Estimated by a model fitted to DFT

crystal	method	remark	result
KBr(100) covered by MoC(10-10)	estimated r²SCAN+rVV10	this method failed a lab check: work of separation	work of separation per unit area 0.4 J m-2
Mg2Si(110) covered by SnS2(0001)	estimated r²SCAN+rVV10	-	work of separation per unit area 0.91 J m-2
Ti6O(0001) covered by IrO2(100)	estimated r²SCAN+rVV10	-	work of separation per unit area 7.08 J m-2
ScCl3(0001) covered by Mg2Ge(110)	estimated r²SCAN+rVV10	-	work of separation per unit area 0.18 J m-2
CrSBr(001) covered by KSmS2(0001)	estimated r²SCAN+rVV10	-	work of separation per unit area 0.23 J m-2
Ir(001)/MnP-structured NiSi(011)	estimated r²SCAN+rVV10	this method has passed no lab check, and failed one on pairs that react	interface separation energy 4.81 J m-2
hexagonal GaN(0001)B covered by Ta2N(0001)	estimated r²SCAN+rVV10	this method failed a lab check: work of separation	work of separation per unit area 4.41 J m-2
ScNi2(100) covered by NbAu2(10-11)	estimated r²SCAN+rVV10	-	work of separation per unit area 3.46 J m-2
In(001) covered by TbHg(100)	estimated r²SCAN+rVV10	-	work of separation per unit area 2.25 J m-2
Re(0001)/Sn-ended orthorhombic perovskite-structured SrSnO3(010)	estimated r²SCAN+rVV10	this method failed a lab check: a work of adhesion's change between two substrates	interface separation energy 2.36 J m-2
Fm-3m Th(111) on R-3 MgPSe3(0001)	estimated r²SCAN+rVV10	this method failed a lab check: work of separation	work of separation per unit area 2.24 J m-2
Ag(110) covered by Nb3B4(101)	estimated r²SCAN+rVV10	-	work of separation per unit area 2.52 J m-2